Surrogate-model predictions

zinc-blende CdTe, Hf on Cd's site next to interstitial Be; ML-estimated HSE06 (remark: shallow levels aren't counted); transition level above valence band (+2/+1) 1.47 eV
silicon, Pd on Si's site next to interstitial Co; ML-predicted HSE06 (remark: shallow levels aren't counted); position of the 0/-1 level above the VBM 0.89 eV
beta-Si3N4, Zn_Si-V_N complex; ML-predicted HSE06 (remark: shallow levels aren't counted); transition level above valence band (-1/-2) 4.47 eV
rhombohedral LaAlO3, +5 state of diffusing Ta interstitials; ML-estimated r2SCAN; migration enthalpy 3.16 eV
4H-SiC (P63mc), single F atom replacing Si directly beside a single P atom replacing Si; surrogate HSE06; defect-pair binding energy for F_Si(0) + P_Si(+1) → F_Si–P_Si(+1) 0.72 eV
Hf0.5Zr0.5O2 in hafnia's polar orthorhombic form, with Hf and Zr in alternate (001) planes, Hf in place of one O atom beside Be on the Zr site; estimated HSE06 (remark: shallow levels aren't counted); -3/-4 thermodynamic level (from VBM) 5.4 eV
In0.5Ga0.5As, with In and Ga in alternate (001) planes (the real alloy is mostly random), O occupying one As site and Mo substituting for In side by side; ML-estimated HSE06 (remark: shallow levels aren't counted); +1/0 thermodynamic level below the CBM 0.14 eV
wurtzite AlN (P63mc), Sr on the Al sublattice as a nearest neighbour of substitutional As on the N site; surrogate HSE06 (remark: shallow levels aren't counted); E(+2/+1) − E_VBM 1.25 eV
zinc-blende GaP, Cl substituting for P in the first coordination shell of Sr occupying one Ga site; ML-HSE06; binding energy (attraction positive) for Cl_P(+1) + Sr_Ga(-1) → Cl_P–Sr_Ga(0) 1.05 eV
zinc-blende SiGe (F-43m), C on Si's site next to Y on Ge's site, an ordered alloy; ML-HSE06 (remark: shallow levels aren't counted); thermodynamic +1/0 level above the valence band 0.09 eV
germanium, Nb-on-Ge substitution paired with Mg on the Ge sublattice at nearest-neighbour distance; ML-HSE06; association energy for Mg_Ge(-2) + Nb_Ge(+1) → Mg_Ge–Nb_Ge(-1) 0.91 eV
GaSb-I, Nb-on-Ga substitution directly beside the Cl_i defect; ML-HSE06; pair binding energy for a Fermi level at the valence band's top 0.37 eV